## CaO(110)–CuPd(110) interface
ML-r2SCAN+rVV10 with HSE06 band edges results
barrier height ΦBn: 2.59 eV

## MgF2(100)–Os(0001) interface
ML-r2SCAN+rVV10 with HSE06 band edges results
barrier height ΦBn: 3.25 eV

## YF3(001)–Ru(0001) interface
ML-r2SCAN+rVV10 with HSE06 band edges results
barrier height ΦBn: 4.31 eV

## Fe(110) on KBr(001) (rock salt structure)
ML-r2SCAN+rVV10 with HSE06 band edges results
barrier height ΦBn: 1.86 eV

## MgSiN2(100)–Al(001) interface
ML-r2SCAN+rVV10 with HSE06 band edges results
barrier height ΦBn: 2.67 eV

## Sc2Si2O7(110)–Ni(111) interface
ML-r2SCAN+rVV10 with HSE06 band edges results
barrier height ΦBn: 2.07 eV

## LaScO3(010)–Sb(0001) interface
ML-r2SCAN+rVV10 with HSE06 band edges results
barrier height ΦBn: 2.94 eV

## MgF2(101)–In(101) interface
ML-r2SCAN+rVV10 with HSE06 band edges results
barrier height ΦBn: 2.68 eV

## NaTaO3(010)–Ir(111) interface
ML-r2SCAN+rVV10 with HSE06 band edges results
barrier height ΦBn: 0.99 eV

## LiGaO2(100)–Bi(0001) interface
ML-r2SCAN+rVV10 with HSE06 band edges results
barrier height ΦBn: 1.79 eV

## Rh(001) on Li3PO4(110) (lithiophosphate structure)
ML-r2SCAN+rVV10 with HSE06 band edges results
barrier height ΦBn: 4.75 eV

## AlF3(01−12)–Ba(110) interface
ML-r2SCAN+rVV10 with HSE06 band edges results
barrier height ΦBn: 1.81 eV

## Pt(001) on Al-ended LiAlO2(101) (γ-LiAlO2 structure)
ML-r2SCAN+rVV10 with HSE06 band edges results
barrier height ΦBn: 3.82 eV

## BaSO4(100)–Cu3Au(111) interface
ML-r2SCAN+rVV10 with HSE06 band edges results
barrier height ΦBn: 3.48 eV

## brookite-type TiO2(110)–Pt3Sn(111) interface
ML-r2SCAN+rVV10 with HSE06 band edges results
barrier height ΦBn: 0.61 eV

## TiAl(101) on C(111) (diamond structure)
ML-r2SCAN+rVV10 with HSE06 band edges results
barrier height ΦBn: 3.94 eV

## Ti-terminated PbTiO3(100)–K(110) interface
ML-r2SCAN+rVV10 with HSE06 band edges results
barrier height ΦBn: 0.15 eV

## WO3(−101)–Au(001) interface
ML-r2SCAN+rVV10 with HSE06 band edges results
barrier height ΦBn: 0.12 eV

## CaTiO3(001)–Pt3Sn(111) interface
ML-r2SCAN+rVV10 with HSE06 band edges results
barrier height ΦBn: 0.63 eV

## BaO-terminated BaTiO3(001)–Sr(111) interface
ML-r2SCAN+rVV10 with HSE06 band edges results
barrier height ΦBn: 0.09 eV

## NaF(001)–Zn(0001) interface
ML-r2SCAN+rVV10 with HSE06 band edges results
barrier height ΦBn: 3.72 eV

## LaAlO3(10−14)–La(001) interface
ML-r2SCAN+rVV10 with HSE06 band edges results
barrier height ΦBn: 0.81 eV

## Ca-terminated CaTiO3(010)–Pt(001) interface
ML-r2SCAN+rVV10 with HSE06 band edges results
barrier height ΦBn: 1.53 eV

## Si2N2O(010)–V(110) interface
ML-r2SCAN+rVV10 with HSE06 band edges results
barrier height ΦBn: 3.57 eV

## Ti-terminated CaTiO3(010)–Nb(110) interface
ML-r2SCAN+rVV10 with HSE06 band edges results
barrier height ΦBn: 0.25 eV

## TeO2(100)–Ni(001) interface
ML-r2SCAN+rVV10 with HSE06 band edges results
barrier height ΦBn: 2.06 eV

## polar orthorhombic hafnia-type HfO2(210)–Ga(010) interface
ML-r2SCAN+rVV10 with HSE06 band edges results
barrier height ΦBn: 2.37 eV

## Sc2Si2O7(110)–Tl(0001) interface
ML-r2SCAN+rVV10 with HSE06 band edges results
barrier height ΦBn: 1.53 eV

## Ta2O5(110)–Ni(111) interface
ML-r2SCAN+rVV10 with HSE06 band edges results
barrier height ΦBn: 1.87 eV

## YAlO3(100)–Pb(001) interface
ML-r2SCAN+rVV10 with HSE06 band edges results
barrier height ΦBn: 3.21 eV

## AlN(10−10)–Ni(111) interface
ML-r2SCAN+rVV10 with HSE06 band edges results
barrier height ΦBn: 3.22 eV

## diamond-type C(111)–Pb(111) interface
ML-r2SCAN+rVV10 with HSE06 band edges results
barrier height ΦBn: 3.77 eV